SrZnAl3 in I-4m2 was studied in ML-r²SCAN, where its 650 nm reflectance equals 56.3 %.